Machine-learning estimates, not calculations

ML-HSE predicts that a hafnium-for-germanium substitution complexed with a zirconium-for-germanium substitution (Hf_Ge–Zr_Ge) in hexagonal GeO2 has a complex binding energy (Hf_Ge (q = 0) + Zr_Ge (q = +1) -> (Hf_Ge–Zr_Ge) (q = +1), positive if bound) of 0.42 eV.
ML-HSE gives a fluorine-for-oxygen substitution complexed with a silicon-for-hafnium substitution (F_O–Si_Hf) in HfZrO4 (Pc, #7) (an ordered alloy) a complex binding energy (neutral defects, positive if bound) of 0.8 eV.
ML-estimated HSE predicts that a chlorine-for-arsenic substitution complexed with an oxygen-for-arsenic substitution (Cl_As–O_As) in GaAs has a complex binding energy (Cl_As (q = +2) + O_As (q = +1) -> (Cl_As–O_As) (q = +3), positive if bound) of -0.18 eV.
ML-estimated HSE predicts that Si on Al's site next to interstitial Cr in wurtzite AlN (P63mc) has a complex binding energy (Si_Al (q = +1) + Cr_i (q = +1) -> (Si_Al–Cr_i) (q = +2), positive if bound) of -0.48 eV.
surrogate HSE predicts that substitutional silver complexed with substitutional zinc (Ag_Ge–Zn_Ge) in Ge has a complex binding energy (Ag_Ge (q = -1) + Zn_Ge (q = -2) -> (Ag_Ge–Zn_Ge) (q = -3), positive if bound) of 0.07 eV.
ML-predicted HSE predicts that Mo on Ga's site next to S on O's site in β-Ga2O3 (C2/m) has a complex binding energy (Mo_Ga (q = +2) + S_O (q = 0) -> (Mo_Ga–S_O) (q = +2), positive if bound) of -0.12 eV.
ML-estimated HSE predicts that a bromine-for-oxygen substitution complexed with a calcium-for-aluminum substitution (Br_O–Ca_Al) in α-Al2O3 has a complex binding energy (Br_O (q = +1) + Ca_Al (q = -1) -> (Br_O–Ca_Al) (q = 0), positive if bound) of 0.91 eV.
surrogate HSE predicts that a hafnium-for-silicon substitution complexed with an iron interstitial (Hf_Si–Fe_i) in α-quartz SiO2 has a complex binding energy (neutral defects, positive if bound) of 0.47 eV.
estimated HSE predicts that a sodium-for-hafnium substitution complexed with a tungsten-for-hafnium substitution (Na_Hf–W_Hf) in monoclinic HfO2 has a complex binding energy (neutral defects, positive if bound) of 4.86 eV.
ML-predicted HSE predicts that Se on O's site next to interstitial K in ZrSiO4 (I41/amd) has a complex binding energy (neutral defects, positive if bound) of 0.37 eV.
ML-HSE predicts that C on In's site next to Si on In's site in bixbyite In2O3 (Ia-3) has a complex binding energy (C_In (q = +2) + Si_In (q = +1) -> (C_In–Si_In) (q = +3), positive if bound) of 0.82 eV.
ML-HSE predicts that a sulfur-for-nitrogen substitution complexed with a sulfur-for-nitrogen substitution (S_N–S_N) in sinoite (Si2N2O) has a complex binding energy (S_N (q = +1) + S_N (q = +1) -> (S_N–S_N) (q = +2), positive if bound) of -0.63 eV.
ML-HSE gives a calcium-for-indium substitution complexed with a rhenium-for-indium substitution (Ca_In–Re_In) in CuAu-I ordered InGaAs2 (P-4m2, #115) (an ordered alloy) a complex binding energy (n-type limit, EF = Ec, positive if bound) of 0.26 eV.
ML-HSE gives a fluorine interstitial complexed with the zirconium self-interstitial (F_i–Zr_i) in monoclinic ZrO2 (P2_1/c, #14) a complex binding energy (F_i (q = -1) + Zr_i (q = +1) -> (F_i–Zr_i) (q = 0), positive if bound) of 0.6 eV.
surrogate HSE gives B on C's site next to interstitial Cu in 4H-SiC (P63mc) a complex binding energy (B_C (q = -1) + Cu_i (q = +1) -> (B_C–Cu_i) (q = 0), positive if bound) of 1.19 eV.
estimated HSE gives a magnesium-for-zinc substitution complexed with a magnesium-for-zinc substitution (Mg_Zn–Mg_Zn) in ZnO a complex binding energy (Mg_Zn (q = 0) + Mg_Zn (q = 0) -> (Mg_Zn–Mg_Zn) (q = 0), positive if bound) of -0.01 eV.